Calculated results with some random noise added

Q: What does approximate r2SCAN give for Te_Si + V_Si complex in the +1 charge state in SiC (3C, unpaired electrons: 1)?
A: The migration barrier (in all three dimensions) is 5.55 eV.

Task: estimate the approximate r2SCAN result for the Zr interstitial with charge +4 in TiO2 (space group P42/mnm) (rutile) (remark: In r2SCAN a form with the displaced host atom further from the guest, or the host further rearranged, lies up to 0.5 eV below the lowest compact form).
Answer: migration barrier (along [0 0 1]) 1.6 eV

Task: estimate the approximate r2SCAN result for K_i in charge state +1 in GaAs (zinc-blende).
Answer: rate-limiting migration barrier (in all three dimensions) 1.26 eV

Q: What does approximate HSE06 give for Sb on interstitial sites [+5] in tetragonal SrTiO3?
A: The rate-limiting migration barrier (in all three dimensions) is 3.58 eV.